Crystal	Space group	Method	Result
Hf2Pt4Sb4Ti	I-42m	ML-r2SCAN meta-GGA	hole mass 0.60 m_e
monolayer Sb2Te3/Zn (10-10)	-	ML-r2SCAN+rVV10	unrelaxed work of separation 0.45 J/m²